Properties predicted by machine learning for known or invented materials (not first-principles results):

Ba₂ScV₂Co₂F₁₇ [P3₂, No. 145] | ML-hybrid DFT (HSE06) | predicted band gap E_g: 3.0 eV